Estimates for ideal, clean interfaces

I4/mmm In(001) on P63/mmc Hf(10-11)
functional: estimated r2SCAN+rVV10
work of separation (WoS): 2.75 J/m2

Pm-3m NdZn(100) on I4/mcm Nb5Si3(100)
functional: estimated r2SCAN+rVV10
work of separation (WoS): 3.18 J/m2

Fm-3m Pb(110)/Fd-3m Ge(111)
functional: estimated r2SCAN+rVV10
remark: this method failed a lab check: work of separation
work of separation (WoS): 1.4 J/m2

Ca(001) deposited on KMgF3(110) (cubic perovskite structure)
functional: estimated r2SCAN+rVV10
remark: this method failed a lab check: a work of adhesion's change between two substrates
interfacial cleavage energy: 0.62 J/m2

C2/m CuAl(001)/F-43m LiAlSi(110)
functional: estimated r2SCAN+rVV10
remark: this method failed a lab check: work of separation
work of separation (WoS): 2.12 J/m2

Fm-3m CoO(100)/P-3m1 Mg3Nb6O11(10-10)
functional: estimated r2SCAN+rVV10
work of separation (WoS): 1.25 J/m2

Pnma TiSi(210)/Pm-3m MgPd(100)
functional: estimated r2SCAN+rVV10
work of separation (WoS): 2.95 J/m2

Ti(0001) deposited on Nb2C(01−12) (anti-CdI2 structure)
functional: estimated r2SCAN+rVV10
remark: this method has passed no lab check, and failed one on pairs that react
interfacial cleavage energy: 4.07 J/m2

Sr(111) deposited on PbWO4(101) (scheelite structure)
functional: estimated r2SCAN+rVV10
remark: this method failed a lab check: a work of adhesion's change between two substrates
interfacial cleavage energy: 1 J/m2

C2/m CoGe(110) on Fm-3m TbN(100)
functional: estimated r2SCAN+rVV10
remark: this method failed a lab check: work of separation
work of separation (WoS): 1.92 J/m2

Fm-3m RbBr(100) on I4/mmm CsAuCl3(001)
functional: estimated r2SCAN+rVV10
work of separation (WoS): 0.2 J/m2

Pm-3m ScPt(110)/P63/mmc Re(0001)
functional: estimated r2SCAN+rVV10
work of separation (WoS): 3.61 J/m2

Cmcm ZrGe2(010)/I-42m Cu2CdSnS4(001)
functional: estimated r2SCAN+rVV10
remark: this method failed a lab check: work of separation
work of separation (WoS): 1.79 J/m2

W(110) on ZrO2(−111) (baddeleyite structure)
functional: estimated r2SCAN+rVV10
remark: this method failed a lab check: a work of adhesion's change between two substrates
interfacial cleavage energy: 1.83 J/m2

I41/amd Sn(101)/Fd-3m Ge(110)
functional: estimated r2SCAN+rVV10
remark: this method failed a lab check: work of separation
work of separation (WoS): 1.47 J/m2

Pm-3m TiRe(100)/Pm-3m LaPb3(100)
functional: estimated r2SCAN+rVV10
work of separation (WoS): 2.83 J/m2

Fd-3m MgCu2(100)/Pnma TiSi(110)
functional: estimated r2SCAN+rVV10
work of separation (WoS): 2.55 J/m2

Pnma SrRuO3(010) on Pca21 Bi2MoO6(110)
functional: estimated r2SCAN+rVV10
remark: this method failed a lab check: work of separation
work of separation (WoS): 1.27 J/m2

Pm-3m CsPbBr3(100) on Pm-3m CsAu(110)
functional: estimated r2SCAN+rVV10
work of separation (WoS): 0.6 J/m2

P63/mmc NiSb(10-11)/C2/m GaTe(20-1)
functional: estimated r2SCAN+rVV10
remark: this method failed a lab check: work of separation
work of separation (WoS): 0.7 J/m2

Im-3m Mo(110)/Fm-3m Al(111)
functional: estimated r2SCAN+rVV10
work of separation (WoS): 4.29 J/m2

Fm-3m PrH2(111)/R-3m RbDyO2(10-14)
functional: estimated r2SCAN+rVV10
remark: this method failed a lab check: work of separation
work of separation (WoS): 0.96 J/m2

Pb(001) on MoN(10−11) (δ-MoN structure)
functional: estimated r2SCAN+rVV10
remark: this method has passed no lab check, and failed one on pairs that react
interfacial cleavage energy: 1.6 J/m2

Fm-3m Al(100)/P63/mmc PdTe(10-10)
functional: estimated r2SCAN+rVV10
work of separation (WoS): 1.8 J/m2